At the ML-r2SCAN on a learned potential's paths level, Sc diffusion via vacancies in ScLa$_{5}$Si$_{4}$ (space group P4/mmm) (path: the easiest) shows a migration barrier of 1.32 eV.

At the ML-HSE06 on a learned potential's paths level, Cu migration by the vacancy mechanism in Cu2TiO3 (space group Cmc21) (charge: 2, path: the easiest) shows a migration barrier of 0.39 eV.

According to ML-r2SCAN+U+rVV10 on a learned potential's paths, Cl migration by the vacancy mechanism in CdCl2 (space group R-3m) (charge: -1, path: the easiest) has a migration barrier of 0.74 eV.

According to ML-r2SCAN+rVV10 on a learned potential's paths, O diffusion via vacancies in Zn$_{3}$Mg$_{6}$S$_{4}$O$_{8}$ (space group P2$_{1}$/c) (ion charge: -2, path: the easiest) has a migration barrier of 1.16 eV.